Estimates for ideal, clean interfaces

Within surrogate r2SCAN+rVV10, the Ru7B3 (10-10)/PdHg (101) interface is found to have a work of separation of 3 J/m².
the TiSi2 (001) (Cmcm)/MgF2 (110) interface was studied in surrogate r2SCAN+rVV10 (remark: this method failed a lab check: work of separation), where its work of separation equals 0.5 J/m².
the GdGaO3 (100)/InF3 (10-14) interface was studied in surrogate r2SCAN+rVV10, where its work of separation equals 2.8 J/m².
the Rh (110)/Mo (100) interface was studied in surrogate r2SCAN+rVV10, where its work of separation equals 5.4 J/m².